Hi all, just a reminder that the ML-estimated band gap of P2SeC2 is 1.64 eV.
EuSiSbIrS2 features an ML-estimated band-gap energy of 1.5 electronvolts.
At 300 K, Nd8Nb7S22 has an ML-estimated band gap of 1.5 eV.
Ba2NBr / ML-estimated energy gap / 1.94 eV
Moreover, La2Pd1.94Mn0.06O5 (P42/m) has an ML-estimated band gap of 1.54 electron volts.
In the case of GeTe3Si, the room-temperature ML-estimated band gap is 0.82 eV.
Note that the room-temperature ML-estimated band gap of Pb0.57Sn0.43Se is 0.17 electronvolts.
Ama2 LaSiAgSO3 is known to have a room-temperature ML-estimated bandgap of 3.36 eV.